Machine-learning estimates, not calculations

1. PtSi(100)/BaTe₂(100) interface: ML-r²SCAN+rVV10 (remark: this method failed a lab check: work of separation) work per unit area to separate the interface into two free surfaces 1.1 J m-2
2. CaS(100)/K₂PtS₂(001) interface: ML-r²SCAN+rVV10 work per unit area to separate the interface into two free surfaces 0.28 J m-2
3. TiC(100)/LaH₂(110) interface: ML-r²SCAN+rVV10 work per unit area to separate the interface into two free surfaces 1.44 J m-2
4. TmMg(100)/NiSi₃P₄(100) interface: ML-r²SCAN+rVV10 (remark: this method failed a lab check: work of separation) work per unit area to separate the interface into two free surfaces 3.62 J m-2
5. TiAl₃(112)/BaBr₂(001) interface: ML-r²SCAN+rVV10 (remark: this method failed a lab check: work of separation) work per unit area to separate the interface into two free surfaces 0.48 J m-2
6. lithiophosphate-structured Li₃PO₄(110)–Au(001) interface: ML-r²SCAN+rVV10 (remark: this method failed a lab check: a work of adhesion's change between two substrates) reversible work per unit area to separate the interface into two free surfaces 0.51 J m-2
7. Re(101̄0)/FeB(001) interface: ML-r²SCAN+rVV10 work per unit area to separate the interface into two free surfaces 4.12 J m-2
8. YZn(110)/InS(100) interface: ML-r²SCAN+rVV10 (remark: this method failed a lab check: work of separation) work per unit area to separate the interface into two free surfaces 1.93 J m-2